The following values are all machine-learning estimates of the named functional's results, rather than calculations or measurements. Some random noise has been added.

The dopant segregation energy (positive if the dopant prefers the semiconductor interior to every interface site) that ML-DFT-r2SCAN assigns to the HfGe (FeB type)/SiGe (001) interface with substitutional Se on the Si site (remark: an idealized interface) is -2.5 eV.
Going by ML-DFT-r2SCAN, the dopant segregation energy (positive if the dopant prefers the semiconductor interior to every interface site) for a substitutional Te atom at the a-La₀.₈Si₀.₂O₁.₆/Si (001) interface (remark: an idealized interface; a learned potential made the glass) should be -1.4 eV.
ML-DFT-r2SCAN puts the best-site segregation energy for the Ru_i defect at the plane of contact between a-Al₂O₃ and Si (001) (remark: an idealized interface; a learned potential made the glass) at about -0.18 eV.
For the Te–B complex (Te_Si–B_i) in Si, the ML-DFT-HSE06 binding energy Eb (neutral pair from neutral constituents, isolated defects minus complex) is 1.7 eV.
If you need the relaxed work of separation for the interface between Ag (111) and RuO₂ (110) containing S impurities at 9.4e14 cm⁻² (remark: this method has passed no lab check, and failed one on pairs that react), ML-r²SCAN+rVV10 gives 0.9 J/m².
[ML-DFT-r2SCAN] The bulk-to-interface transfer energy (dopant energy at the best interface site minus that in the semiconductor) for an interstitial C atom sitting between the WGe₂ film and the Si (110) surface (remark: an idealized interface) is -1.3 eV.
The short answer is that the ML-DFT-HSE06 pair binding energy (neutral pair from neutral constituents, isolated defects minus complex) for the B–Cr complex (B_i–Cr_i) in diamond-cubic Ge is 2.0 eV.
For N on Sb's site next to interstitial Al in zinc-blende GaSb (F-43m), the binding energy (positive if they attract) (between neutral defects) at the ML-DFT-HSE06 level of theory is about 2.34 eV.
The ML-r²SCAN+rVV10 functional places the relaxed separation work for a film of Na (110) on Si-terminated CoSi (111) with H at an areal density of 7.5 nm^-2 at the interface (remark: this method has passed no lab check, and failed one on pairs that react) at 1.2 J/m².
The table lists the ML-DFT-HSE06 binding energy (neutral defects, positive means attraction) for the (Ti_i + Au_i) complex in ZnTe (F-43m, No. 216) as about 1.6 eV.
When germanium containing an interstitial vanadium atom attached to a complex of one vacancy and one As on adjoining lattice sites is treated with ML-DFT-HSE06, the neutral-interstitial binding energy is 3.7 eV.
In this work, the segregation energy per dopant atom for one vanadium atom in an interstitial position at the interface that Si (001) forms with WGe₂ (remark: an idealized interface) at the ML-DFT-r2SCAN level is about -1.38 eV.
For the Tl (0001)/Ti-terminated Ti₂AlC (0001) interface with H at a coverage of 1.43 ML (remark: not checked against measurements), the film-substrate work of separation (including relaxation, with the impurity remaining on the surface where it is more stable) expected from ML-DFT-r2SCAN is 0.52 J/m².
In this work, the binding energy of the complex (positive means attraction) for neutral defects for Mg incorporated on the Ge sublattice complexed with a Li interstitial in zincblende SiGe (ordered alloy) at the ML-DFT-HSE06 level is 1.47 eV.
The ML-DFT-r2SCAN number for the dopant segregation energy of interstitial Co where Cr₃Si meets SiGe (110) (remark: an idealized interface) is -3.06 eV.
The table lists the ML-r²SCAN+rVV10 relaxed work of separation (cost per unit area of detaching the film, with the impurity on the more favourable face) for the Cd (0001)/B-terminated ZrB₂ (0001) junction incorporating H at an areal density of 13.5 nm^-2 (remark: this method has passed no lab check, and failed one on pairs that react) as about 0.4 J/m².
The entry for interstitial Mn next to interstitial Pd (Mn_i–Pd_i) in zinc-blende GaSb records the ML-DFT-HSE06 E_b (neutral pair from neutral constituents, energy cost of separating the pair) as 0.92 eV.
